Learned estimates of DFT results (not calculations).

Crystal	Space group	Functional	Hole eff. mass [m0]
As₂O₁₂S₃	R3̄	ML-r²SCAN	6.0
KCu2SbBr6	R-3	ML-r2SCAN+rVV10	10.6
FMgO₄RbS	P1̄	ML-r²SCAN	12.7
Cu₃S₈Ta₂Tl₃	C2	ML-r2SCAN+rVV10	2.02